Surrogate-model predictions

Task: estimate the surrogate r²SCAN+rVV10 result for cubic Si (100)/orthorhombic PdSe2 (001).
Answer: separation work 1.16 J m-2

Q: What does surrogate r²SCAN+rVV10 give for 3C-Ag (100)/orthorhombic Ru5Si3 (010)?
A: The separation work is 2.45 J m-2.

Q: What does surrogate r²SCAN+rVV10 give for cementite-type Cr3C (011)/tetragonal NbAs (103)?
A: The separation work is 3.58 J m-2.

Q: What does surrogate r²SCAN+rVV10 give for inverse perovskite Ti3AlN (100)/hexagonal BaAgP (10-10) (remark: this method failed a lab check: work of separation)?
A: The separation work is 1.21 J m-2.

Q: What does surrogate r²SCAN+rVV10 give for trigonal Cs2PtC2 (10-10)/orthorhombic CaTiO3 (001)?
A: The separation work is 0.5 J m-2.

Task: estimate the surrogate r²SCAN+rVV10 result for orthorhombic CoGe2 (111)/cubic YIr2 (100).
Answer: separation work 3.46 J m-2

Task: estimate the surrogate r²SCAN+rVV10 result for CsCl-type TiTc (111)/cubic LiBr (110) (remark: this method failed a lab check: work of separation).
Answer: separation work 0.72 J m-2

Task: estimate the surrogate r²SCAN+rVV10 result for cubic Fe4N (111)/orthorhombic CoGe2 (110).
Answer: separation work 3.85 J m-2